Source of all values: a machine-learned model estimating the named method's output, not calculations or measurements. Some random noise has been added.

Note that the ML-r²SCAN work of separation after relaxation for the AgMg(110)/molybdenum monoboride (112) (α-MoB type) stack with C at an areal density of 13.0 nm^-2 between the layers (remark: not checked against measurements) is 1.7 J/m^2.
For B at an interstitial site located at the silicon(001)/RhSb (relaxed from COD 9009911) boundary (remark: an idealized interface), we find the ML-r²SCAN segregation energy (minimum dopant energy over interface sites minus its energy within the semiconductor) to be -3.0 eV.
Within the ML-r²SCAN approximation, the separation energy per unit area (after relaxation, impurity kept on the side that minimizes the energy) for CuZn(110) on tungsten disilicide (001) (molybdenum disilicide type) with 8.1 O atoms per square nanometre trapped beneath the film (remark: not checked against measurements) takes the value about 0.95 J/m^2.
Modelling one C atom in place of a host Si atom at the plane of contact between LaPd3 and silicon(001) (remark: an idealized interface) with ML-r²SCAN, one finds that the dopant segregation energy (positive if the dopant prefers the semiconductor interior to every interface site) is -0.7 eV.
Our ML-r²SCAN estimate of the relaxed separation work (lower of the values for leaving the impurity on the film or on the substrate) for the iridium(001)/titanium dioxide (100) (rutile structure) junction incorporating an amount of N equivalent to 0.82 ML (remark: not checked against measurements) is 0.14 J/m^2.
Note on the Mo3Ge/silicon(111) heterointerface hosting interstitial Ni (remark: an idealized interface): solute segregation energy (energy with the dopant at its preferred interface site less that with it in the semiconductor) with ML-r²SCAN is -1.8 eV.
Property: bulk-to-interface transfer energy (dopant energy at the best interface site minus that in the semiconductor); system: a single C atom replacing Si at the plane of contact between Pd2As and silicon(001) (remark: an idealized interface); ML-r²SCAN value: -0.29 eV.
Going by ML-HSE06, the association energy (positive if bound) for neutral defects for Zn at an interstitial site complexed with vanadium at an interstitial site in h-BN (P6_3/mmc) should be 2.8 eV.
Applied to the BaGe6/silicon(110) heterointerface hosting Sn on the Si sublattice (remark: an idealized interface), ML-r²SCAN gives the interfacial dopant segregation energy as -0.15 eV.
The segregation energy (energy change on moving the dopant from inside the semiconductor to its most stable interface site) obtained with ML-r²SCAN for a-Ho2Si2O7 on silicon(001) with an extra Zn atom between lattice sites at the interface (remark: an idealized interface; a learned potential made the glass) is -3.1 eV.
The trapping energy (energy released when the neutral cluster binds one more neutral interstitial) for a dopant-vacancy complex of composition NV in diamond cubic Si (Fd-3m, cubic) after capturing a single Hf interstitial, according to ML-HSE06, is about 4.36 eV.
